Estimated by a model fitted to DFT

At the surrogate HSE06 level, a Sn dopant on a Ge site adjacent to an As dopant on an O site in hexagonal germanium(IV) oxide shows a complex binding energy for (As_O–Sn_Ge)⁻¹ from As_O⁻¹ + Sn_Ge⁰ (energy released on pairing) of 0.33 eV.
According to ML-HSE06, a K dopant on a B site adjacent to an As dopant on a N site in cubic boron nitride has a complex binding energy for (As_N–K_B)⁻² from As_N⁰ + K_B⁻² (energy released on pairing) of -0.04 eV.
At the ML-predicted HSE06 level, Te on O's site next to interstitial Li in wurtzite ZnO (space group P63mc) shows a complex binding energy for (Te_O–Li_i)⁺² from Te_O⁺¹ + Li_i⁺¹ (energy released on pairing) of -0.04 eV.
According to ML-HSE06, a vacancy on the N sublattice adjacent to a K dopant on an Al site in wurtzite aluminium nitride has a complex binding energy for (K_Al–V_N)⁻¹ from K_Al⁻² + V_N⁺¹ (energy released on pairing) of 3.12 eV.
According to estimated HSE06, a N interstitial defect adjacent to a La dopant on a Hf site in ferroelectric orthorhombic hafnium(IV) oxide has a complex binding energy for (La_Hf–N_i)⁺³ from La_Hf⁰ + N_i⁺³ (energy released on pairing) of 0.91 eV.
At the ML-estimated HSE06 level, Hf on Sn's site next to Re on Sn's site in rutile SnO2 (space group P42/mnm) shows a complex binding energy for neutral defects (energy released on pairing) of 0.22 eV.
According to ML-predicted HSE06, a P dopant on a Si site adjacent to a K dopant on a Si site in 4H-carborundum (space group P6_3mc) has a complex binding energy for (K_Si–P_Si)⁺² from K_Si⁺¹ + P_Si⁺¹ (energy released on pairing) of 0.06 eV.
At the surrogate HSE06 level, a Hf dopant on a Si site adjacent to a Ca dopant on a Si site in alpha-quartz silicon(IV) oxide shows a complex binding energy for neutral defects (energy released on pairing) of 1.28 eV.
According to ML-estimated HSE06, Cl on Te's site next to O on Te's site in ZnTe (space group F-43m) has a complex binding energy for (Cl_Te–O_Te)⁻¹ from Cl_Te⁻¹ + O_Te⁰ (energy released on pairing) of 0.36 eV.
According to ML-predicted HSE06, a H interstitial defect adjacent to a vacancy on the Al sublattice in zinc-blende aluminium arsenide (space group F-43m) has a complex binding energy for (V_Al–H_i)⁰ from V_Al⁻¹ + H_i⁺¹ (energy released on pairing) of 1.79 eV.
According to estimated HSE06, B on In's site next to Zn on In's site in zinc-blende InP (space group F-43m) has a complex binding energy for (B_In–Zn_In)⁻¹ from B_In⁰ + Zn_In⁻¹ (energy released on pairing) of -0.05 eV.
At the ML-predicted HSE06 level, Sn on B's site next to Sn on B's site in cubic BAs (space group F-43m) shows a complex binding energy for (Sn_B–Sn_B)⁺² from Sn_B⁺¹ + Sn_B⁺¹ (energy released on pairing) of -0.81 eV.